Estimates, from a fitted model

For each compound: ML-estimated formation enthalpy [eV/atom]; ML-estimated thermal conductivity k [W/(m K)]; ML-estimated coefficient of linear thermal expansion [10⁻⁶/K]
SmCo0.94Ni0.06O2.982 is -2.59 3.89 10
Cu<sub>1.82</sub>Ba<sub>0.1</sub>O<sub>0.96</sub>N<sub>0.12</sub> is -0.63 1.30 10
W<sub>2</sub>Se<sub>3</sub> is -0.50 5.8 10
Co<sub>2</sub>YGa is -0.43 9.8 12
CoI<sub>3</sub> is -0.26 1.08 29
Y<sub>5</sub>P<sub>3</sub> (P6<sub>3</sub>/mcm) is -1.45 4.53 11
Hf<sub>5</sub>Al<sub>3</sub> is -0.37 10.1 10
Ca<sub>6</sub>Pd<sub>23</sub> (Fm-3m) is -0.43 46.7 13